# Learned estimates of DFT results for possibly hypothetical materials (not calculations)

Mo₈P₅ deposited on Ga₂AsP(110) by ML-DFT (r2SCAN) -> interfacial energy γ 1.27 J/m2
TlMg5O(OH)6F5 (Pm), (100) surface by ML-r²SCAN+rVV10 -> surface formation energy 0.78 J/m2
Pm₃Sr₂B₁₁O₂₃ (Cmmm) by ML-hybrid DFT (HSE06) -> high-frequency dielectric constant 2.98
1L-ZrS₃ contacted by Fe(110) by ML-r²SCAN+rVV10 -> ideal work of separation (unrelaxed) 3.64 J/m2
body-centered cubic zinc metal, Nb at infinite dilution by ML-DFT (r2SCAN) -> solution energy relative to the elemental solute 0.32 eV
(210) Pd₉CaSb₂ surface (P4/mmm) by ML-RPBE -> adsorption energy of CO calculated with the RPBE functional -1.59 eV
InGe3N5 (P21/c), (110) surface by ML-r²SCAN+rVV10 -> surface formation energy 1.64 J/m2
glassy In–La–Zn–O (21.3 at.% In, 14.8 at.% La, 4.9 at.% Zn and 59 at.% O) by ML-DFT (r2SCAN) (remark: a learned potential made the glass) -> zero-frequency dielectric constant 19.2
BeSO4 (R32), (02-21) surface by ML-r²SCAN+rVV10 -> E_vac − E_VBM 8.36 eV
1L-BiOCl contacted by WSi₂(110) by ML-r²SCAN+rVV10 -> ideal work of separation (unrelaxed) 0.50 J/m2
(001) Pd₂LaP₂ surface (P4/nmm) by ML-DFT (r2SCAN) -> surface formation energy 1.17 J/m2
(11̄1) MgFe₂P₂O₈ surface (P1), from the bulk band edges by ML-hybrid DFT (HSE06) -> E_vac − E_VBM 6.31 eV